Learned estimates of DFT results (not calculations)

Formula, Symmetry, Functional, Remark, Highest phonon wavenumber at q = 0 (without LO–TO splitting) [cm⁻¹]
BaCaCdS₃, "Cmcm, #63", ML-DFT-r2SCAN, without LO-TO splitting, 305
TlSc(BO₃)₂, "R3̄, #148", ML-DFT-r2SCAN, without LO-TO splitting, 1226
Nd₃FeMgS₇, "P6₃, #173", ML-DFT-r2SCAN, without LO-TO splitting, 392
Cu₃ZrO₅, "P6₃/mmc, #194", ML-DFT-r2SCAN, without LO-TO splitting, 722
CaTiN₂, "P4/nmm, #129", ML-DFT-r2SCAN, without LO-TO splitting, 836
KAlO₂, "R3̄m, #166", ML-DFT-HSE06, without LO-TO splitting, 701
Cr₄O₅F₂, "C2/c, #15", ML-r2SCAN+U+rVV10, without LO-TO splitting, 729
KCaSiO₃(OH), "P2₁, #4", ML-DFT-r2SCAN, without LO-TO splitting, 2847
TbAgTe₂O₈, "I4̄, #82", ML-DFT-r2SCAN, without LO-TO splitting, 761
Ca₂MnNbO₆, "P2₁/c, #14", ML-r2SCAN+U, without LO-TO splitting, 787
YMg3Sb3, P63/mmc, ML-HSEsol, without LO-TO splitting, 300
Hf₃Ti₂Ga₂SnMo₂, "C2/m, #12", ML-DFT-r2SCAN, without LO-TO splitting, 304
Pt₄Ag₄Ga, "P1, #1", ML-DFT-r2SCAN, without LO-TO splitting, 225
La₃LiSiSe₇, "P6₃, #173", ML-DFT-r2SCAN, without LO-TO splitting, 451
Cs₆Pd₃Pt₇S₁₃, "Fmmm, #69", ML-r2SCAN+rVV10, without LO-TO splitting, 386
Gd₂AlSbO₇, "Imma, #74", ML-DFT-r2SCAN, without LO-TO splitting, 791